Estimates, from a fitted model

The ML-estimated lattice contribution to the thermal conductivity exhibited by Te3SiPd is 4.0 W m⁻¹ K⁻¹.

Under ambient conditions, Bi2SeI has an ML-estimated lattice part of the thermal conductivity of 0.41 W m⁻¹ K⁻¹.